Approximate values from a learned model for known or invented materials (not first-principles results).

Formula & Symmetry & Case & Functional & Result \\
\hline
Zr$_3$C$_2$Po & P6$_3$/mmc & (10-10) surface & ML-RPBE & adsorption energy of N by RPBE -0.89 eV \\
Mg$_3$Fe$_2$Ti$_5$N$_{10}$ & P2$_1$/m & (100) surface & ML-RPBE & adsorption energy of N by RPBE 1.14 eV \\
Hf$_3$ZrTa$_4$Os$_8$ & Cm & (10-1) surface & ML-RPBE & adsorption energy of COOH by RPBE -1.89 eV \\
Ti4Rh20MgCu11In4 & P2/m & (001) surface & ML-RPBE & adsorption energy of H by RPBE -0.41 eV \\
Li$_2$ScPt$_5$ & P3m1 & (10-13) surface & ML-BEEF-vdW, on RPBE's structures & adsorption energy of S by BEEF-vdW -2.18 eV \\
Co$_7$Pt & Fm-3m & (111) surface & ML-RPBE & adsorption energy of N by RPBE -0.15 eV \\
Sr$_2$Zn$_3$Cu$_3$Ge$_8$Rh$_6$ & R-3m & (10-14) surface & ML-RPBE & adsorption energy of CO by RPBE -1.34 eV \\
Ta$_2$CoGa & P4$_2$/mmc & (211) surface & ML-RPBE & adsorption energy of H by RPBE -0.86 eV \\
Cu$_{23}$O$_{12}$ & P-1 & (111) surface & ML-r²SCAN & adsorption energy of NH3 by r2SCAN -1.24 eV \\
CaRu$_4$N$_4$ & I4/m & (100) surface & ML-BEEF-vdW, on RPBE's structures & adsorption energy of H by BEEF-vdW -0.45 eV \\
CaLuSi$_2$ & Pmma & (101) surface & ML-r²SCAN & adsorption energy of H2O by r2SCAN -1.00 eV \\
Te$_2$Mo$_4$As$_2$P & I-4m2 & (001) surface & ML-RPBE & adsorption energy of H by RPBE 0.19 eV \\
HfZr2Mn9 & F-43m & (331) surface & an ML model of the study of adsorption in HSE06 (starting from r2SCAN's structures) & adsorption energy of H by HSE06 -1.04 eV \\
Na$_2$ThAs$_2$ & P-3m1 & (0001) surface & an ML model of the study of adsorption in HSE06+D4 (starting from r2SCAN's structures) & adsorption energy of O by HSE06+D4 0.99 eV \\
Hf$_2$Ir$_3$Zn & P4mm & (110) surface & ML-RPBE & adsorption energy of H by RPBE -0.68 eV \\
Ti$_5$Sn$_2$ & C2/m & (31-1) surface & ML-r²SCAN & adsorption energy of H by r2SCAN -1.36 eV \\
Mo$_9$Nb$_2$C$_8$ & R-3m & (0001) surface & an ML model of the study of adsorption in HSE06 (starting from r2SCAN+rVV10's structures) & adsorption energy of O by HSE06 -0.67 eV \\
KNb$_4$In$_4$C$_6$ & P-3m1 & (20-21) surface & ML-r²SCAN & adsorption energy of F by r2SCAN -1.86 eV \\
Nb$_3$Tc$_2$ & P4/mmm & (112) surface & ML-RPBE & adsorption energy of O by RPBE -1.93 eV \\
PtNb$_8$Se$_{20}$ & C2/m & (010) surface & ML-RPBE & adsorption energy of CO by RPBE -0.74 eV \\
Co3Ir2Sb4Al & R-3m & (10-110) surface & ML-r²SCAN & adsorption energy of OH by r2SCAN -0.74 eV \\
MnOs$_6$Al$_5$ & Cmmm & (010) surface & ML-RPBE & adsorption energy of H by RPBE -0.61 eV \\
RhGa & Pnma & (001) surface & ML-r²SCAN & adsorption energy of CO by r2SCAN -1.51 eV \\
Nd$_3$LiO & Cmcm & (130) surface & ML-RPBE & adsorption energy of Cl by RPBE -2.88 eV \\